Estimates, from a fitted model

Columns: ML-estimated band gap [electron volts]; ML-estimated bulk modulus [GPa]
Ca6Mg3MoP8: 1.10 60
BaAl2SiS6: 4.05 39
CuAl0.2In0.8Se2: 1.22 58
trigonal Ca3La2TeO9 (P-3c1): 4.22 130
CoAg(MoO4)2: 1.99 90
NaIn2Se3Br: 2.23 22
Na2Si2Zn3S8: 3.72 36
Pb0.9Ba0.1S: 0.93 48
GeNF: 4.24 65
cubic SrSc0.03Ti0.97O3 (Pm-3m): 3.22 170
RbIn3Sb2Te8: 0.88 21
LaMg2H7Mn: 1.73 58
Cu1.176Ag0.784S: 1.47 64
Rb2SeI6: 1.27 14
Al0.9Ga0.1Sb: 1.53 57
K0.35Rb0.15GePb1.75Se4: 1.40 25
Na2Y0.1Be4B3.9O11: 6.52 59
KTbO2: 5.42 90
Si0.4TePb0.6: 0.59 30
Tl0.08Ag1.92Ti2P2S11 (Pnma): 1.51 33
KCuI3: 1.60 14
GaAs0.8Sb0.2: 0.96 70
orthorhombic Ge2Ru (Pnnm): 0.43 170
Rb2LiScCl6: 5.77 22
Ba0.6Sr0.4HgSe2: 1.71 37
LaLu0.98Tm0.02O3: 5.58 150
KYZnSe3: 2.54 30
Al2S0.6Mo2.4O9: 3.34 51
Rb4ZrTiBr12: 2.09 13
Na5CoC3S5F4: 2.84 26
TeIn0.95Y0.05S: 1.34 32
SrAg4(BO3)2: 2.42 71